Machine-learning estimates, not calculations

A vacancy left by a missing Zr atom next to substitutional Ca on the Hf site in HfZrO4 (Pc) (an ordered alloy) was studied in ML-HSE06, where its reaction energy gain for Ca_Hf(-2) + v_Zr(-2) → Ca_Hf–v_Zr(-4) equals 0.08 eV. Within ML-predicted HSE06, the Mg_W-Na_i pair in 2H-WS2 (P63/mmc) is found to have a binding energy for all-neutral constituents of 1.98 eV. Within ML-estimated HSE06, Cu on the Hf sublattice with the Al_Hf substitutional defect as its nearest neighbour in polar orthorhombic HfO2 is found to have a Fermi-level-dependent binding energy at mid-gap of 0.07 eV. Pd on Si's site next to Pd on Si's site in silicon was studied in ML-predicted HSE06, where its E_B (neutral) equals 1.27 eV. Within ML-predicted HSE06, the Zr-on-Al substitution with one Na atom in place of a host Al atom as its nearest neighbour in wurtzite AlN (P63mc) is found to have a binding energy (positive if they attract) (Na_Al(-2) + Zr_Al(+1) → Na_Al–Zr_Al(-1)) of 1.25 eV. The first-neighbour pair formed by substitutional Cu on the C site and substitutional N on the Si site in 4H-SiC was studied in surrogate HSE06, where its binding energy at E_F = mid-gap equals 3.01 eV. Within ML-predicted HSE06, C at a site normally held by La as a nearest neighbour of Si on the La sublattice in hexagonal La2O3 (P-3m1) is found to have a defect-pair binding energy for C_La(+1) + Si_La(+1) → C_La–Si_La(+2) of 0.74 eV. Cl on P's site next to Si on In's site in zinc-blende InP was studied in estimated HSE06, where its pair binding energy at total charge +3 equals -0.76 eV.